# Properties predicted by machine learning for possibly hypothetical materials

We ran ML-r²SCAN+rVV10 on a W(110)/Pb-terminated PbTiO3(100) (tetragonal perovskite type) stack (remark: this method failed a lab check) and found that its Young contact angle θY is 132 deg.